Values estimated by a neural network for real and hypothetical materials (not simulated directly).

When a (0 1 -1)-oriented surface of Sr3Ca6LaTe3AuO19 in P1, no. 1 (from the bulk band edges) is calculated with ML-HSE06, the electron affinity is 1.45 eV.
When AgNbOF4 in P2_1/c, no. 14 is calculated with ML-r²SCAN shifted to the HSE06 gap, the efficiency of an ideal solar cell 0.5 μm thick by direct absorption is 0.0 %.
When C32H16Cl2P8Pb in P-1, no. 2 is calculated with ML-r²SCAN+rVV10 shifted to the HSE06 gap, the onset of direct absorption at 10 per μm is 3.41 eV.
When CsHgTaBr6 in P-31c, no. 163 is calculated with ML-r²SCAN+rVV10, the formation energy with spin-orbit coupling is -1.09 eV/atom.
We ran ML-r²SCAN shifted to the HSE06 gap on BaCaSnO4 in Cmcm and found that its birefringence at 589 nm is 0.042.
When La2Ir4ZnP3 in P-4m2, no. 115 is calculated with ML-r²SCAN, the permittivity at 633 nm (ε1) is 7.5.
When InMoO4(O2) in C2/c, no. 15 is calculated with ML-HSE06, the density is 4.19 g/cm³.
We ran ML-r²SCAN on perovskite PrScO3 and found that its hole polaron mass is 5.5 m_e.